Output of a DFT surrogate for known or invented materials (not simulated directly).

formula; space group; case; theory; remark; result
glassy Co-Hf-P (27 at.% Hf and 18 at.% P, balance Co); -; -; ML-r²SCAN; "a learned potential made the glass; the modulus is about 15% above a fully relaxed glass's"; elastic modulus 160 GPa
Nb2Te2O7F2 bilayer; -; -; ML-r2SCAN+rVV10; this method failed a lab check; W_sep 0.621 J/m²
orthorhombic MoMgZnO4; Imma; -; ML-r2SCAN+U; -; modulus of rigidity (G) 63 GPa
Ca2CuSi3; Pmmn; -; ML-GGA-PBEsol; -; formation energy per atom -0.49 eV atom⁻¹
a-SiO2–crystalline W3AlN4 interface; -; -; ML-r²SCAN; a learned potential made the glass; W_sep (unrelaxed) 1.06 J/m²
Fr2RbYF6; Fm-3m; -; ML-r²SCAN; without LO-TO splitting; highest Γ-point phonon frequency 477 cm^-1
Cs6Ga2As5P5; I-4; -; ML-r²SCAN; -; high-frequency relative permittivity 5.52
amorphous SiO2/HfO2 with an oxide layer of Tb; -; -; ML-r²SCAN; "a learned potential made the glass; this method failed a lab check; the HfO2 is largely crystalline"; change in threshold voltage -0.410 V
trigonal W31N48 (11-20); P-31m; -; ML-r²SCAN; -; E_ads(H) from r2SCAN -1.20 eV
amorphous Si88Ta7Sc5 oxynitride with 20% N; -; -; an ML model of a learned potential; -; mass per unit volume 2.87 g/cm3
Im-3m Fe(110) on P63/mmc WSe2(0001); -; -; ML-r2SCAN+rVV10 with HSE06 band edges; this method failed a lab check; Ec − EF at the interface 0.61 eV
monoclinic Sr3O2I2; C2/m; -; ML-r2SCAN+rVV10; -; me* 0.43 m₀
monoclinic SnFeCuAgS4 (010); Pc; -; ML-r²SCAN; -; ionization potential 5.46 eV
monoclinic GaSr3LiAs2Se2; P2/m; neutral selenium vacancy, Se-rich; ML-r²SCAN; -; defect formation energy 5.12 eV
rhombohedral PtLa2P; R-3m; -; ML-r2SCAN+rVV10; -; bulk modulus 78 GPa
NiIn3O6; P-1; -; ML-r2SCAN+U; -; bulk modulus 170 GPa
β-Ga0.75Al1.25O3/β-Ga1.5In0.5O3 interface (substrate: β-Ga2O3(010)); -; -; an ML model of a dielectric-dependent hybrid with spin–orbit coupling; this method failed a lab check; valence band offset of the first layer with respect to the second layer -0.10 eV
orthorhombic Pa2Ca2LiNaS8; Imma; -; ML-r²SCAN; -; total (electronic + ionic) dielectric constant 12.7
monoclinic BLaFeSnO6; P21; -; ML-r2SCAN+U; -; modulus of rigidity (G) 59 GPa
glassy Ga9Ge; -; -; ML-r2SCAN+D3; a learned potential made the glass; estimated band gap (tail states excluded) 1.75 eV
orthorhombic Mg3TeSe2; Fdd2; -; ML-r2SCAN+rVV10; -; hole effective mass mh* 1.31 m₀
orthorhombic In2Ga5; Cmcm; -; ML-r²SCAN; -; formation energy per atom 0.10 eV atom⁻¹
a-HfSiO4–Ti3Fe interface; -; -; ML-r²SCAN; "a learned potential made the glass; this method failed a lab check"; effective work function 3.92 eV
CuBSe2 (103) [I-42d]/Re (0001) [P63/mmc]; -; -; ML-r2SCAN+rVV10; this method failed a lab check; ideal work of separation 2.36 J/m²